Q: What does ML-r2SCAN meta-GGA give for Ga4C3 (R-3c)?
A: The bulk modulus B is 148 GPa.

Q: What does ML-r2SCAN meta-GGA give for NaW2O6 (Fm-3m)?
A: The ħω_p is 4.4 eV.

Task: estimate the ML-r2SCAN meta-GGA result for FrTlPb (Cm).
Answer: rigidity modulus 5 GPa

Q: What does ML-r2SCAN meta-GGA give for the (001) surface of K2HgSiSe4 (I-42m) (from the bulk band edges)?
A: The ionisation energy is 4.7 eV.